A fitted model's guesses for known or invented materials (not first-principles results):

Q: What does ML-r2SCAN meta-GGA give for rhombohedral Ba3Au2(01-12) [R-3c]?
A: The N adsorption energy (r2SCAN) is -0.49 eV.

Q: What does an ML model of the study of adsorption in HSE06+D4 (starting from r2SCAN's structures) give for tetragonal Mg5RhCu4(102) [P4/mmm]?
A: The HSE06+D4 adsorption energy of sulfur is -2.41 eV.

Q: What does an ML model of the study of adsorption in HSE06 (starting from r2SCAN's structures) give for trigonal LiYCu2Ga2(0001) [P-3m1]?
A: The HSE06 adsorption energy of O is -1.60 eV.

Task: estimate the ML-RPBE result for the (111) surface of HfAg3 [Pm-3m].
Answer: E_ads(O) from RPBE -1.82 eV

Q: What does ML-r2SCAN meta-GGA give for the (001) surface of Ca7MgZr12O32 [Cm]?
A: The O adsorption energy (r2SCAN) is 2.69 eV.

Q: What does an ML model of the study of adsorption in HSE06 (starting from r2SCAN's structures) give for rhombohedral MnGe2(01-15) [R-3m]?
A: The HSE06 adsorption energy of O is 0.10 eV.

Q: What does ML-RPBE give for trigonal YTmPt6(10-10) [P31]?
A: The E_ads(S) from RPBE is -1.87 eV.

Task: estimate the ML-RPBE result for orthorhombic Cu3Co(011) [Pmmn].
Answer: E_ads(N) from RPBE 0.69 eV

Q: What does ML-RPBE give for the (001) surface of Pd9Zn [Pmmm]?
A: The E_ads(H) from RPBE is -0.38 eV.

Task: estimate the ML-RPBE result for hexagonal Ca2Fe4Ge4Rh13(41-50) [P-6].
Answer: E_ads(H) from RPBE -0.70 eV

Q: What does ML-RPBE give for tetragonal Mg2NbIr5B2(100) [P4/mbm]?
A: The E_ads(H) from RPBE is -0.82 eV.

Task: estimate the ML model of the study of adsorption in HSE06 (starting from r2SCAN's structures) result for the (100) surface of Sc5N3 [C2/m].
Answer: HSE06 adsorption energy of H -1.21 eV

Task: estimate the ML-RPBE result for the (061) surface of Ni5Ga2As [Cmmm].
Answer: RPBE-calculated adsorption energy E_ads for CH3 0.82 eV

Q: What does an ML model of the study of adsorption in HSE06 (starting from r2SCAN's structures) give for monoclinic Ca2Pd2Al3(20-1) [C2/m]?
A: The CO adsorption energy (HSE06) is -1.14 eV.

Q: What does ML-RPBE give for orthorhombic Gd3SnS2(103) [Immm]?
A: The E_ads(N) from RPBE is -0.08 eV.

Task: estimate the ML-RPBE result for orthorhombic Nb13Au3(010) [Amm2].
Answer: E_ads(C) from RPBE 0.61 eV